Properties predicted by machine learning (not calculations).

- PdW₃N in P4̄m2: ML-r²SCAN K0 315 GPa
- Fm3̄m PtSn₂ (110)/P4/nmm LaCuOSe (100) Schottky contact: ML-r2SCAN+rVV10 with HSE06 band edges (remark: this method failed a lab check) Schottky barrier to the conduction band 1.84 eV
- a-Ge₁₈Si₃Se₇₉: ML-r2SCAN+D3 (remark: a learned potential made the glass) formation energy per atom (ΔEf) -0.11 eV/atom
- RbMgCl₃·6H₂O in C2/c: ML-HSE electronic contribution to the dielectric constant 2.26
- CdRb₃K₃As₁₁ in P4₃2₁2, silicon-for-arsenic substitution (Si_As): ML-r2SCAN with HSE06 band edges (remark: further charges may be stable) (0/1-) defect level above the top of the valence band 0.58 eV
- Cu10Hg3Zn2Ge5S20 in C2, (001) surface, from the bulk band edges: ML-HSE ionization potential 5.52 eV
- IrCo₂Sc₄ in R3̄m: ML-r²SCAN bulk resistivity at room temperature 26.1 μΩ·cm
- MgRa₂B₆O₁₂ in R3̄: ML-r²SCAN predicted electronic band gap 5.75 eV
- Ba₃MgLa₂ in R3̄m, (112̄0) facet: ML-r2SCAN+rVV10 surface formation energy 0.54 J/m2
- amorphous Al₂O₃–AlBe interface: ML-r²SCAN (remark: a learned potential made the glass) ideal work of separation with unrelaxed surfaces 1.98 J/m2
- Sc8RuV7O32 in C2: ML-r²SCAN static relative permittivity 25.5
- OsNaK₃O₆ in R3̄c, migration of the osmium vacancy, ion charge: 2, path: the easiest: ML-HSE06 on a learned potential's paths barrier height for migration 2.09 eV
- In₀.₁₈₇₅Al₀.₆₈₇₅Ga₀.₁₂₅N/AlₓGa₁₋ₓN (x = 0.4375) interface (substrate: AlN(0001)): ML-HSE06+SOC (remark: this method failed a lab check) barrier height for electrons going from In₀.₁₈₇₅Al₀.₆₈₇₅Ga₀.₁₂₅N to Al₀.₄₃₇₅Ga₀.₅₆₂₅N 0.40 eV
- Fm-3m Al(111) on P42/m La2Pt2O5(100): ML-r2SCAN+rVV10 with HSE06 band edges (remark: this method failed a lab check) Schottky barrier to the conduction band 0.89 eV
- SnIn₂Sc in P4/mmm: ML-r²SCAN plasma energy ħω_p 6.29 eV
- InSb₂RhO₈ in P1̄: ML-HSE predicted electronic band gap 1.97 eV
- HfSr₆O₈ in Fm3̄m, migration of the strontium vacancy, ion charge: 2, path: the easiest: ML-HSE06 on a learned potential's paths barrier height for migration 1.00 eV
- Mo₂Ta₂SrK₃O₁₂ in Fdd2: ML-r²SCAN formation energy -2.68 eV/atom
- InLaTe₂ in R3̄m: ML-r²SCAN electronic dielectric permittivity εel (r2SCAN meta-GGA) 9.7
- Sc₇GaAs₈O₃₂ in C2/m, (001) facet: ML-r²SCAN surface formation energy 0.77 J/m2
- IrTe₂ contact to MoSSe monolayer (S side down): ML-r2SCAN+rVV10 work of separation without relaxation 0.32 J/m2
- a-(SiO₂)₀.₆₇₄(Al₂O₃)₀.₁₂₂(CaO)₀.₁₆₃(Ta₂O₅)₀.₀₄₁: ML-r2SCAN+rVV10 (remark: a learned potential made the glass) mass density (ρ) 2.92 g/cc
- K₆O₅AsBr in F4̄3m: ML-r²SCAN K0 26.9 GPa
- KOH in Cmc21, (010) surface, from the bulk band edges: ML-HSE ionization potential 4.80 eV